Surrogate-model predictions

1. 4H-silicon carbide (P63mc), vanadium-for-silicon substitution neighboring a bromine-for-silicon substitution: surrogate HSE06 binding energy (positive if they attract) (between neutral defects) 1.15 eV
2. rutile SnO2 (P42/mnm), Cl in place of one O atom paired with Li replacing a Sn atom: surrogate HSE06 complex binding energy, Cl_O(+1) + Li_Sn(-2) → Cl_O–Li_Sn(-1) 2.47 eV
3. cubic GaAs, Se_As-Be_i pair: estimated HSE06 binding energy of the +3 complex -0.87 eV
4. zircon-type HfSiO4, Ag_Hf-P_Si complex: surrogate HSE06 binding energy, neutral complex from neutral partners 6.62 eV